# Learned estimates of DFT results for real and hypothetical materials

Task: estimate the ML-r2SCAN+rVV10 result for bilayer Mn(OH)2 (remark: this method failed a lab check).
Answer: work of separation W_sep 0.568 J m-2

Task: estimate the ML-DFT (r2SCAN) result for glassy Al0.6Si0.22B0.18O1.092N0.345 (remark: a learned potential made the glass).
Answer: ε(0) 7.38

Q: What does ML-r2SCAN+rVV10 with HSE06 band edges give for monolayer GaSe/TiS2 (remark: this method failed a lab check)?
A: The n-SBH is 2.39 eV.

Task: estimate the ML-DFT (r2SCAN) result for Co12 La1 P6 (R-3m, no. 166).
Answer: enthalpy of formation -0.53 eV per atom

Task: estimate the ML-r2SCAN+rVV10 result for Fe(110) on CaO(110) (rock salt structure) (remark: this method failed a lab check).
Answer: W_sep 1.92 J m-2

Q: What does ML-DFT (r2SCAN) give for Cu1 Mg1 Pd1 Si2 (I-4m2, no. 119)?
A: The intrinsic resistivity at 300 K is 12.5 micro-ohm cm.

Q: What does ML-DFT (r2SCAN) give for Co1 Fe3 Ga1 Ta3 Zr2 (P-42m, no. 111)?
A: The shear elastic modulus is 82 GPa.

Q: What does ML-r2SCAN+rVV10 with HSE06 band edges give for a Ti_Nb center in Ag1 Nb1 Rb2 S4 (Fddd, no. 70) (remark: further charges may be stable)?
A: The (0/-) CTL above the VBM is 0.83 eV.

Task: estimate the ML-r2SCAN+rVV10 result for glassy 83.8HfO2–11.7Al2O3–4.5ZnO (mol%) (remark: a learned potential made the glass).
Answer: modulus of elasticity 152 GPa

Task: estimate the ML-DFT (r2SCAN) result for Li2CuAsS4 (I-4).
Answer: r2SCAN electronic dielectric constant 6.08

Q: What does ML-r2SCAN+rVV10 give for a V_Sc⁰ center in Ba1 Bi2 In2 Sc7 (Pmma, no. 51) (Sc-rich)?
A: The E_f is 0.98 eV.

Task: estimate the ML-DFT (r2SCAN) result for Mo3 Sn1 (Pm-3n, no. 223).
Answer: intrinsic resistivity at 300 K 19.3 micro-ohm cm